These calculated values have been blurred a little, so none is exact

Calculations on interstitial Br, q = +1 in θ-Al2O3 with approximate r2SCAN yield a migration barrier (along [0 1 0]) of 0.17 eV.

Calculations on carbon replacing a nitrogen atom beside carbon substituting for boron in c-BN with approximate HSE06 yield a Fermi-level-dependent binding energy at mid-gap of 1.91 eV.